{"formula": "Ca9Ga3Ni2Ge2Ir", "sg": "I-4m2", "xc": "ML-r2SCAN", "plasma frequency [eV]": 2.06}
{"formula": "Hf12Ta4Co3Ag4W", "sg": "P1", "xc": "ML-r2SCAN", "plasma frequency [eV]": 2.21}
{"formula": "Cu16AgLa7O32", "sg": "P2", "xc": "ML-r²SCAN+U", "plasma frequency [eV]": 0.61}
{"formula": "CaSr4Si2", "sg": "C2/c", "xc": "ML-r2SCAN", "plasma frequency [eV]": 0.92}
{"formula": "Al4Au2Sr3", "sg": "C2/m", "xc": "ML-r2SCAN", "plasma frequency [eV]": 3.50}
{"formula": "Ni6TiMg5", "sg": "Cmmm", "xc": "ML-r2SCAN", "plasma frequency [eV]": 4.30}
{"formula": "La2Ru2Rh3B4", "sg": "P21", "xc": "ML-r2SCAN", "plasma frequency [eV]": 2.48}
{"formula": "Mn2NbZn2Co4Au3", "sg": "F-43m", "xc": "ML-r2SCAN", "plasma frequency [eV]": 3.44}
{"formula": "SnCu6Ni", "sg": "Pmma", "xc": "ML-r2SCAN", "plasma frequency [eV]": 5.85}
{"formula": "Zr8B3N2", "sg": "C2/m", "xc": "ML-r2SCAN", "plasma frequency [eV]": 2.43}
{"formula": "Zn3Mg2Sc", "sg": "P-3m1", "xc": "ML-r2SCAN", "plasma frequency [eV]": 5.03}
{"formula": "Pt6InSb", "sg": "P4/mmm", "xc": "ML-r2SCAN", "plasma frequency [eV]": 2.35}
{"formula": "In3Pt2PdLa3", "sg": "P-62m", "xc": "ML-r2SCAN", "plasma frequency [eV]": 3.39}
{"formula": "AuCu3Cd9La16Ca3", "sg": "P4/mmm", "xc": "ML-r2SCAN", "plasma frequency [eV]": 2.50}
{"formula": "Ag2ZrMg3", "sg": "P4/mmm", "xc": "an ML model of the bands' velocities (r²SCAN, with PBEsol's spin-orbit correction)", "r2SCAN plasma frequency [eV]": 4.50}
{"formula": "RhNi8Ga3VNb", "sg": "Pm", "xc": "ML-r2SCAN", "plasma frequency [eV]": 2.25}